Output of a DFT surrogate for known or invented materials (not calculations).

crystal; method; remark; Young's modulus of elasticity [GPa]
amorphous In₀.₀₆Se₀.₉₄; ML-r2SCAN+rVV10; a learned potential made the glass; 13.3
amorphous BiLuOxNy (Bi:Lu = 63:37, O:N = 25:75); ML-r2SCAN+rVV10; a learned potential made the glass; 58
amorphous Zn₀.₈₇La₀.₁₃O₁.₀₆₅; ML-r2SCAN+rVV10; a learned potential made the glass; 84
amorphous Si₀.₆₉Ge₀.₂₅Al₀.₀₆O₁.₉₇; ML-r2SCAN+rVV10; a learned potential made the glass; 62
amorphous LaHfAlOxNy (La:Hf:Al = 50:44:6, O:N = 57:43); ML-r2SCAN+rVV10; a learned potential made the glass; 100
amorphous Ni₀.₃₃Si₀.₅₄H₀.₁₃ (density 1.773 g/cm³); ML-r2SCAN+rVV10; a learned potential made the glass; 82
amorphous Zr–Nb (50 at.% Zr and 50 at.% Nb); ML-DFT (r2SCAN); "a learned potential made the glass; the modulus is about 15% above a fully relaxed glass's"; 71
amorphous Si75B14N11 oxynitride with 10% N; ML-r2SCAN+rVV10; a learned potential made the glass; 73